Machine-learning estimates, not calculations

crystal  method  remark  result
R3c BaB2O4(11-20) covered by Im-3m V(110)  ML-r2SCAN+rVV10  this method failed a lab check: work of separation  work of separation (WoS) 1.22 J/m²
F-43m AlP(110) covered by F-43m CuCl(110)  ML-r2SCAN+rVV10  -  work of separation (WoS) 1.36 J/m²
R-3m Pt2Te3(0001) on F-43m CuI(110)  ML-r2SCAN+rVV10  this method failed a lab check: work of separation  work of separation (WoS) 0.2 J/m²
Im-3m Fe(110) on P2/c YTaO4(11-1)  ML-r2SCAN+rVV10  this method failed a lab check: work of separation  work of separation (WoS) 1.38 J/m²
P-3m1 TiS2(0001) covered by I4/mmm SrGa4(101)  ML-r2SCAN+rVV10  this method failed a lab check: work of separation  work of separation (WoS) 1.34 J/m²
P4/mmm MnPd(110) covered by R-3m PtCoO2(0001)  ML-r2SCAN+rVV10  -  work of separation (WoS) 4.99 J/m²
Pt3Sn(111) on LiTaO3(11−20) (lithium niobate structure)  ML-r2SCAN+rVV10  this method failed a lab check: a work of adhesion's change between two substrates  interfacial cleavage energy 1.1 J/m²
P-3m1 Sc2C(01-11) covered by I41md NbAs(001)  ML-r2SCAN+rVV10  -  work of separation (WoS) 3.04 J/m²
Fm-3m K2PtCl6(111) on Fm-3m RbBr(100)  ML-r2SCAN+rVV10  -  work of separation (WoS) 0.23 J/m²
I4/mmm Ba2ZnN2(001) covered by P42/mnm Ti2N(210)  ML-r2SCAN+rVV10  this method failed a lab check: work of separation  work of separation (WoS) 1.62 J/m²
P63/mmc Lu(10-10) on P63/mmc La(0001)  ML-r2SCAN+rVV10  -  work of separation (WoS) 2.14 J/m²
P63/mmc Ti2GaC(0001) covered by C2/m Pt3Si(10-1)  ML-r2SCAN+rVV10  -  work of separation (WoS) 4.85 J/m²
C2/c LiTa3O8(110) on Pnma ThS2(011)  ML-r2SCAN+rVV10  -  work of separation (WoS) 0.92 J/m²
VSi-terminated V3Si(001) (A15 type)/Ga(010) interface  ML-r2SCAN+rVV10  this method has passed no lab check, and failed one on pairs that react  interfacial cleavage energy 2.98 J/m²
W(110) on O-ended PtCoO2(01−11) (delafossite structure)  ML-r2SCAN+rVV10  this method has passed no lab check, and failed one on pairs that react  interfacial cleavage energy 3.71 J/m²
WO2(111) (tugarinovite type)/CuZn(110) interface  ML-r2SCAN+rVV10  this method has passed no lab check, and failed one on pairs that react  interfacial cleavage energy 1.49 J/m²
Fm-3m Cu(110) on Pbcn W2C(101)  ML-r2SCAN+rVV10  -  work of separation (WoS) 4.19 J/m²
Fd-3m Bi2Ir2O7(100) covered by Fm-3m VN(100)  ML-r2SCAN+rVV10  -  work of separation (WoS) 1.4 J/m²
Pm-3m PaIr3(100) on P-3m1 La2O3(0001)  ML-r2SCAN+rVV10  this method failed a lab check: work of separation  work of separation (WoS) 1.76 J/m²
P6/mmm ThNi2(0001) covered by Pm-3m Pd3Sn(111)  ML-r2SCAN+rVV10  -  work of separation (WoS) 3.3 J/m²
Pbam Ru5Si3(110) covered by Fm-3m LaH2(110)  ML-r2SCAN+rVV10  -  work of separation (WoS) 2.73 J/m²
W2C(101) (ζ-Fe2N type)/Co(0001) interface  ML-r2SCAN+rVV10  this method has passed no lab check, and failed one on pairs that react  interfacial cleavage energy 4.45 J/m²
P63/mmc AlTi4N3(0001) covered by Immm Ti3B4(001)  ML-r2SCAN+rVV10  -  work of separation (WoS) 3.54 J/m²
Pm-3m VIr3(110) covered by P63/mmc Ti2InN(0001)  ML-r2SCAN+rVV10  -  work of separation (WoS) 6.26 J/m²